Machine-learning estimates, not calculations

Q: What does surrogate DFT-HSE06 give for a pair made of substitutional gallium on the silicon site and substitutional indium on the silicon site (GaSi–InSi) in zircon-type ZrSiO4 (remark: shallow levels aren't counted)?
A: The (+/0) defect level above the top of the valence band is 0.28 eV.

Q: What does estimated DFT-HSE06 give for a pair made of substitutional oxygen on the carbon site and the chlorine interstitial (O_{C}–Cl_{i}) in 4H-SiC (remark: shallow levels aren't counted)?
A: The (+/-) defect level above the top of the valence band is 2.94 eV.